Q: What does ML-r2SCAN+rVV10 with HSE06 band edges give for the hexagonal CoSn(0001)/cubic PbS(111) interface (remark: this method failed a lab check)?
A: The electron barrier height is 0.11 eV.

Task: estimate the ML-r2SCAN+rVV10 with HSE06 band edges result for the orthorhombic CaAg(001)/orthorhombic YF3(010) interface (remark: this method failed a lab check).
Answer: electron barrier height 2.30 eV

Task: estimate the ML-r2SCAN+rVV10 with HSE06 band edges result for the cubic MgPd(110)/cubic InAs(100) interface (remark: this method failed a lab check).
Answer: electron barrier height -0.21 eV

Q: What does ML-r2SCAN+rVV10 with HSE06 band edges give for the tetragonal CuMnAs(001)/cubic CaO(100) interface (remark: this method failed a lab check)?
A: The electron barrier height is 2.17 eV.

Q: What does ML-r2SCAN+rVV10 with HSE06 band edges give for the orthorhombic TiGe2(111)/trigonal Cs2PtC2(10-10) interface (remark: this method failed a lab check)?
A: The electron barrier height is 1.54 eV.

Q: What does ML-r2SCAN+rVV10 with HSE06 band edges give for the cubic ThRh3(110)/MnTe3(001) (P21/m) interface (remark: this method failed a lab check)?
A: The electron barrier height is 0.30 eV.

Task: estimate the ML-r2SCAN+rVV10 with HSE06 band edges result for the trigonal ZrTe2(0001)/monoclinic Ba2ZnO3(001) interface (remark: this method failed a lab check).
Answer: electron barrier height 3.11 eV

Q: What does ML-r2SCAN+rVV10 with HSE06 band edges give for the cubic CoSi2(110)/cubic K2Te(110) interface, lattice match 2 (remark: this method failed a lab check)?
A: The electron barrier height is 0.90 eV.

Q: What does ML-r2SCAN+rVV10 with HSE06 band edges give for the cubic Na(100)/SnSe(100) (Pnma) interface (remark: this method failed a lab check)?
A: The electron barrier height is -0.14 eV.

Q: What does ML-r2SCAN+rVV10 with HSE06 band edges give for the rhombohedral PtCoO2(0001)/orthorhombic Ba3P4(100) interface, lattice match 3 (remark: this method failed a lab check)?
A: The electron barrier height is 0.67 eV.

Q: What does ML-r2SCAN+rVV10 with HSE06 band edges give for P63/mmc RhTe(10-11) on Pmn21 Cu2MgSiSe4(010) (remark: this method failed a lab check)?
A: The electron barrier height is 1.18 eV.

Task: estimate the ML-r2SCAN+rVV10 with HSE06 band edges result for the trigonal Ti6O(0001)/tetragonal CsAuCl3(112) interface (remark: this method failed a lab check).
Answer: electron barrier height -0.07 eV

Q: What does ML-r2SCAN+rVV10 with HSE06 band edges give for Fm-3m ThN(111) on P-3m1 HfSe2(0001) (remark: this method failed a lab check)?
A: The electron barrier height is 0.14 eV.

Task: estimate the ML-r2SCAN+rVV10 with HSE06 band edges result for Fm-3m ThN(100) on R-3m Bi2Se3(0001) (remark: this method failed a lab check).
Answer: electron barrier height -0.80 eV

Task: estimate the ML-r2SCAN+rVV10 with HSE06 band edges result for the cubic TiN(100)/trigonal Ba5Ta4O15(0001) interface (remark: this method failed a lab check).
Answer: electron barrier height 0.22 eV

Q: What does ML-r2SCAN+rVV10 with HSE06 band edges give for the tetragonal WSi2(110)/cubic MgAl2O4(100) interface, lattice match 2 (remark: this method failed a lab check)?
A: The electron barrier height is 2.96 eV.

Q: What does ML-r2SCAN+rVV10 with HSE06 band edges give for the hexagonal NiSb(0001)/hexagonal AgAlO2(10-10) interface (remark: this method failed a lab check)?
A: The electron barrier height is 0.81 eV.

Q: What does ML-r2SCAN+rVV10 with HSE06 band edges give for the cubic LaMg3(100)/tetragonal WO3(001) interface (remark: this method failed a lab check)?
A: The electron barrier height is -1.00 eV.

Task: estimate the ML-r2SCAN+rVV10 with HSE06 band edges result for I4/mcm CuAl2(211) on F-43m ZnTe(110), fit 2 (remark: this method failed a lab check).
Answer: electron barrier height 1.10 eV

Q: What does ML-r2SCAN+rVV10 with HSE06 band edges give for the tetragonal MnIr(110)/trigonal MgBe2N2(10-11) interface (remark: this method failed a lab check)?
A: The electron barrier height is 3.56 eV.

Task: estimate the ML-r2SCAN+rVV10 with HSE06 band edges result for the TiSi2(010) (Fddd)/tetragonal BaS3(100) interface, lattice match 3 (remark: this method failed a lab check).
Answer: electron barrier height 1.28 eV

Task: estimate the ML-r2SCAN+rVV10 with HSE06 band edges result for the trigonal Zr5Te6(10-11)/rhombohedral Sr3P2O8(0001) interface (remark: this method failed a lab check).
Answer: electron barrier height 5.04 eV

Task: estimate the ML-r2SCAN+rVV10 with HSE06 band edges result for P63/mmc Zr(0001) on Fm-3m CaS(100), fit 2 (remark: this method failed a lab check).
Answer: electron barrier height 0.26 eV

Q: What does ML-r2SCAN+rVV10 with HSE06 band edges give for P63/mmc Re(0001) on R-3m Sb2Te2Se(0001) (remark: this method failed a lab check)?
A: The electron barrier height is -0.33 eV.